These calculated values have been blurred a little, so none is exact

When S occupying one N site directly beside a single C atom replacing Ga in wurtzite GaN is calculated with approximate HSE06, the defect-pair binding energy for C_Ga(+1) + S_N(+1) + e⁻ → C_Ga–S_N(+1) is 1.02 eV.

We ran approximate HSE06 on a complex of W in place of one Hf atom and an Y atom occupying a Zr site in HfZrO4 in Pc (an ordered alloy) (remark: some electrons of W_Hf–Y_Zr(-5) may be the host's own; some electrons of W_Hf(-4) may be the host's own) and found that its pair binding energy (W_Hf(-4) + Y_Zr(-1) → W_Hf–Y_Zr(-5)) is -0.46 eV.